Estimated by a model fitted to DFT

Compound & Space group & Case & Method & Complex binding energy (positive if bound) for Mg_Cd× + Ta_Cd• ⇌ (Mg_Cd–Ta_Cd)• [eV] \\
\hline
zincblende CdTe & No. 216 & complex formed by magnesium at the cadmium position and tantalum at the cadmium position (MgCd–TaCd) & estimated HSE06 & 0.05 \\